Machine-learning estimates, not calculations

Crystal, Method, Remark, Work of separation W_sep [J m-2]
Cmcm LaRh(001) on I4/mmm Ba4As2O(101), ML-estimated r2SCAN+rVV10, this method failed a lab check: work of separation, 1
BaAg2(011) [Imma]/CaH2(011) [Pnma] stack, ML-estimated r2SCAN+rVV10, this method failed a lab check: work of separation, 1
film of V(110) on γ-LiAlO2-type LiAlO2(100), ML-estimated r2SCAN+rVV10, this method failed a lab check: a work of adhesion's change between two substrates, 0.9
In(101) on CoO-ended PtCoO2(01−11) (delafossite structure), ML-estimated r2SCAN+rVV10, "this method has passed no lab check, and failed one on pairs that react", 2
YZn(110) [Pm-3m]/Al(100) [Fm-3m] stack, ML-estimated r2SCAN+rVV10, -, 2.3
NbTe4(110) [P4/mcc]/InI(001) [Cmcm] stack, ML-estimated r2SCAN+rVV10, this method failed a lab check: work of separation, 0.2
Cu(001) on ZnAl2O4(001) (spinel structure), ML-estimated r2SCAN+rVV10, this method failed a lab check: a work of adhesion's change between two substrates, 1
B13C2(01-12) [R-3m]/Sb2Te(0001) [P-3m1] stack, ML-estimated r2SCAN+rVV10, -, 1.6
TiSe2(0001) [P-3m1]/MgAu(110) [Pm-3m] stack, ML-estimated r2SCAN+rVV10, -, 1
Pm-3m ScRh3(111) on Pm-3m SrMnO3(111), ML-estimated r2SCAN+rVV10, this method failed a lab check: work of separation, 2.8
Pm-3m ScAl3(111) on P-3m1 Pr2O3(0001), ML-estimated r2SCAN+rVV10, this method failed a lab check: work of separation, 1.3
P63/mmc InSe(0001) on P-3m1 La2O3(01-11), ML-estimated r2SCAN+rVV10, -, 0.4
Ni2In3(0001) [P-3m1]/MgPd(100) [Pm-3m] stack, ML-estimated r2SCAN+rVV10, -, 2.8
CoS2(100) [Pa-3]/Ni3N(0001) [P6_322] stack, ML-estimated r2SCAN+rVV10, -, 2.8
Immm V3B4(001) on Fm-3m CrN(100), ML-estimated r2SCAN+rVV10, this method failed a lab check: work of separation, 4.4
Pr2O2Te(101) [I4/mmm]/Sr2TiO4(110) [I4/mmm] stack, ML-estimated r2SCAN+rVV10, -, 0.8
Ta2N(10-10) [P-31m]/AlN(10-10) [P6_3mc] stack, ML-estimated r2SCAN+rVV10, this method failed a lab check: work of separation, 2.7
WB(112) [I4_1/amd]/NbN(100) [Fm-3m] stack, ML-estimated r2SCAN+rVV10, -, 3.4
Ni2Ge(100) [Pnma]/Ag2BaSnSe4(001) [I222] stack, ML-estimated r2SCAN+rVV10, this method failed a lab check: work of separation, 1.1
NiB(110) [Cmcm]/Ni2B(101) [I4/mcm] stack, ML-estimated r2SCAN+rVV10, -, 4.2
MoSi2(101) [I4/mmm]/InGaO3(10-10) [P6_3/mmc] stack, ML-estimated r2SCAN+rVV10, this method failed a lab check: work of separation, 1.6
Nb3S4(10-10) [P6_3/m]/CaF2(111) [Fm-3m] stack, ML-estimated r2SCAN+rVV10, this method failed a lab check: work of separation, 0.9
MnAs(10-10) [P6_3/mmc]/TaB(111) [Cmcm] stack, ML-estimated r2SCAN+rVV10, -, 2.5
Ta3Al2C(100) [P4_132]/Nb5Si3(100) [I4/mcm] stack, ML-estimated r2SCAN+rVV10, -, 4.3